{"compound": "Hf4GeN3", "space_group": "P63/mmc", "system": "V_N×, μ_N at the N-rich limit", "method": "ML-r2SCAN", "defect formation energy [eV]": 3.21}
{"compound": "Tl3PO4", "space_group": "P63", "system": "neutral O vacancy, O-rich", "method": "ML-r2SCAN+rVV10", "defect formation energy [eV]": 4.30}
{"compound": "Sc39PdN40", "space_group": "Cm", "system": "V_N×, μ_N at the N-rich limit", "method": "ML-r2SCAN", "defect formation energy [eV]": 0.20}
{"compound": "Ga4Pt7Y3", "space_group": "C2/m", "system": "V_Pt×, μ_Pt at the Pt-rich limit", "method": "ML-r2SCAN", "defect formation energy [eV]": 1.58}
{"compound": "Sr3Si2O7", "space_group": "P21/c", "system": "neutral Sr vacancy, Sr-rich", "method": "ML-r2SCAN", "defect formation energy [eV]": 10.09}
{"compound": "Mg2IrY", "space_group": "Cmcm", "system": "V_Mg×, μ_Mg at the Mg-rich limit", "method": "ML-r2SCAN", "defect formation energy [eV]": 1.58}
{"compound": "Al8Cu4La", "space_group": "I4/mmm", "system": "V_Al×, μ_Al at the Al-rich limit", "method": "ML-r2SCAN", "defect formation energy [eV]": 0.71}
{"compound": "HfW2O8", "space_group": "C2/m", "system": "neutral W vacancy, W-rich", "method": "ML-r2SCAN", "defect formation energy [eV]": 13.15}